Surrogate-model predictions:

With ML-hybrid DFT (HSE06), we obtain for a silver vacancy in monoclinic Ag2SiO3 [P21/c, monoclinic] (remark: further charges may be stable) a (0/-1) defect level above the top of the valence band of 0.42 eV.

With ML-hybrid DFT (HSE06), we obtain for a hafnium substitutional on tellurium in rhombohedral Bi2Te2S [R-3m, rhombohedral] (remark: further charges may be stable) a (0/-1) defect level above the top of the valence band of 0.76 eV.

Calculations on antisite sulfur on the carbon sublattice in monoclinic C10H14S2 [C2/c, monoclinic] with ML-r²SCAN with HSE06 band edges (remark: further charges may be stable) yield a (0/-1) defect level above the top of the valence band of 3.78 eV.

Calculations on a lithium substitutional on beryllium in tetragonal BeO [P42/mnm, tetragonal] with ML-hybrid DFT (HSE06) (remark: further charges may be stable) yield a (0/-1) defect level above the top of the valence band of 0.91 eV.

Calculations on Re on O's site in C10H12La2O16 [P21/c] with ML-r²SCAN+rVV10 with HSE06 band edges (remark: further charges may be stable) yield a (0/-1) defect level above the top of the valence band of 4.00 eV.

Calculations on a native oxygen interstitial in beta-Lu2Si2O7 with ML-DD-RSH-CAM (remark: further charges may be stable) yield a (0/-1) defect level above the top of the valence band of 4.33 eV.

With ML-hybrid DFT (HSE06), we obtain for a silicon substitutional on phosphorus in monoclinic SrP3 [C2/m, monoclinic] (remark: further charges may be stable) a (0/-1) defect level above the top of the valence band of 0.07 eV.

With ML-hybrid DFT (HSE06), we obtain for a nitrogen substitutional on tellurium in rhombohedral ScSb3Te6 [R-3m, rhombohedral] (remark: further charges may be stable) a (0/-1) defect level above the top of the valence band of 0.00 eV.